Throughout this document, values are a machine-learned model's estimates of what the named functional would produce, not calculations or measurements. Some random noise has been added.

The predicted best-site segregation energy (interface minus semiconductor interior) for the Pt2Ge/Si(001) interface with Mg on a host lattice site (remark: an idealized interface), using ML-predicted r2SCAN, is -4.2 eV.
The ML-predicted r2SCAN interface segregation energy (referenced to the dopant inside the semiconductor, negative if the best interface site attracts it) for the Zr_i defect at the plane of contact between Mo3Si and SiGe(110) (remark: an idealized interface) is -3.0 eV.
Turning to an extra Co atom between lattice sites at the boundary between Si(001) and a film of amorphous Zn0.7Zr0.3O1.3 (remark: an idealized interface; a learned potential made the glass), the ML-predicted r2SCAN interface segregation energy amounts to -0.2 eV.
We consider a complex of the Mo interstitial and C substituting for N at nearest-neighbour separation in cubic BN (remark: all defects neutral), for which the ML-predicted HSE06 defect-pair binding energy is 4.9 eV.
This section concerns the Sn(100)/fluorite-type CaF2(111) junction incorporating 7.9 B atoms per square nanometre (remark: this method failed a lab check: a work of adhesion's change between two substrates), whose relaxed adhesion energy (work per area to split the interface, minimized over which surface keeps the impurity) in ML-predicted r2SCAN+rVV10 is 0.4 J/m².
